{"formula": "MnSn(InO3)2", "sg": "R-3", "xc": "ML-HSE", "reflectance below the gap": 0.11}
{"formula": "Zn2CuGeH6F5", "sg": "P-1", "xc": "ML-r²SCAN", "magnon bandwidth [meV]": 18}
{"formula": "Li4AuMoO6", "sg": "C2", "xc": "ML-r²SCAN", "electron density of states mass [m_e]": 6}
{"formula": "SrAg2Ga2", "sg": "I4/mmm", "xc": "ML-r²SCAN", "interband ε2 (0.5 eV)": 42}
{"formula": "Er2Mn4Al10B", "sg": "Pm", "xc": "ML-r²SCAN", "states at Fermi level [per eV per atom]": 0.37}
{"formula": "GaIr3Rh2", "sg": "P6_3mc", "xc": "ML-r²SCAN", "width of hyperbolic range [eV]": 0.00}
{"formula": "Cs3SnPSe7", "sg": "C2/c", "xc": "ML-r2SCAN+rVV10", "Debye temperature of the mean phonon frequency [K]": 251}
{"formula": "Gd5As2PS", "sg": "P-3m1", "xc": "ML-r²SCAN", "vibrational free energy (600 K) [meV/atom]": -180}